Pt2TiSe3 (platinum titanium selenide) [P-3m1, no. 164] by ML-r2SCAN+rVV10 → interband part of Im ε(ω) at a photon energy of 1.5 eV 16
Ba2HfTaSe6 (barium hafnium tantalum selenide) [R-3m, no. 166] by ML-r2SCAN → interband part of Im ε(ω) at a photon energy of 1.5 eV 3.9
LaCoSn2 [Cmcm] by ML-r2SCAN → interband part of Im ε(ω) at a photon energy of 1.5 eV 19
intermetallic Ti2NbNi [P4/mmm, no. 123] by ML-r2SCAN → interband part of Im ε(ω) at a photon energy of 1.5 eV 33
intermetallic La8Th4Ni6Bi [P6_3/mcm, no. 193] by ML-r2SCAN → interband part of Im ε(ω) at a photon energy of 1.5 eV 30
Sc5NbZn4Cr2 [Cmce] by ML-r2SCAN → interband part of Im ε(ω) at a photon energy of 1.5 eV 24
Mo4AuP (molybdenum gold phosphide) [P4/mcc, no. 124] by ML-r2SCAN → interband part of Im ε(ω) at a photon energy of 1.5 eV 39
Zr4ZnScAs2 (zirconium zinc scandium arsenide) [P-6m2, no. 187] by ML-r2SCAN → interband part of Im ε(ω) at a photon energy of 1.5 eV 21
Bi3CuGe3 (bismuth copper germanide) [Cmcm, no. 63] by ML-r2SCAN → interband part of Im ε(ω) at a photon energy of 1.5 eV 41
Sc2MgZr5 [Amm2] by ML-r2SCAN → interband part of Im ε(ω) at a photon energy of 1.5 eV 29
intermetallic YPdAl3 [Pnma, no. 62] by ML-r2SCAN → interband part of Im ε(ω) at a photon energy of 1.5 eV 22
V5C3 (vanadium carbide) [I4/mcm, no. 140] by ML-r2SCAN → interband part of Im ε(ω) at a photon energy of 1.5 eV 30
Ag2PdSn [P4/mmm] by ML-r2SCAN → interband part of Im ε(ω) at a photon energy of 1.5 eV 13
intermetallic V2YIr5 [Amm2, no. 38] by ML-r2SCAN → interband part of Im ε(ω) at a photon energy of 1.5 eV 40
Zr4AsTe5 [C2/m, no. 12] by ML-r2SCAN+rVV10 → interband part of Im ε(ω) at a photon energy of 1.5 eV 19
intermetallic Y2Cu2In [Cmmm, no. 65] by ML-r2SCAN → interband part of Im ε(ω) at a photon energy of 1.5 eV 17